Estimates only: a machine-learned model predicted what each named method would give, and no value below is a calculation or measurement. Some random noise has been added.

Turning to the Zn3V complex in germanium after capturing Ru at an interstitial site (remark: all defects neutral), the ML-estimated HSE06 stepwise interstitial binding energy amounts to 2.3 eV.
For reference, the ML-estimated r2SCAN dopant segregation energy for substitutional Se on the Si site at the ZrGe (FeB type)/Si(001) interface (remark: an idealized interface) is -3.26 eV.
For the interfacial work of separation (both surfaces relaxed, impurity retained by the one that binds it more strongly) of an interface holding 0.57 ML of B between Ni(111) and rhombohedral trifluoride-type AlF3(11-20) (remark: not checked against measurements), ML-estimated r2SCAN yields about 0.2 J/m2.
The ML-estimated r2SCAN work of separation for NiAl(110) deposited over a sheet density of 7.3e14 Zr atoms per cm² on TaN(110) (rock salt structure) (remark: not checked against measurements) is 3.13 J/m2.
With the ML-estimated HSE06 functional, the pair binding strength (energy by which the neutral pair lies below its separate neutral constituents) for a single Si atom replacing O next to the H interstitial in quartz-type GeO2 works out to about 3.0 eV.
With exchange and correlation described by ML-estimated r2SCAN, the relaxed separation work (lower of the values for leaving the impurity on the film or on the substrate) for Pt(001) on SiO2(111) (α-cristobalite structure) with Zr at 14.3 atoms per nm² where the two meet (remark: not checked against measurements) is about 1.3 J/m2.
The value we adopt for the ML-estimated r2SCAN relaxed work of separation (impurity left on the energetically preferred surface) of a layer of Co(0001) on a substrate of Al-ended 211 MAX-type Ti2AlC(0001) with a sheet density of 4.1e14 B atoms per cm² sandwiched between them (remark: not checked against measurements) is 4.31 J/m².
The predicted total vacancy-dopant binding energy for the In3TeV complex in Ge (Fd-3m) (remark: all defects neutral), using ML-estimated HSE06, is about 5.1 eV.
Going by ML-estimated HSE06, the pair binding strength (energy by which the neutral pair lies below its separate neutral constituents) for the nearest-neighbour configuration of the Au_Ga substitutional defect and one vanadium atom in place of a host Ga atom in InGaZnO4 should be about 3.2 eV.
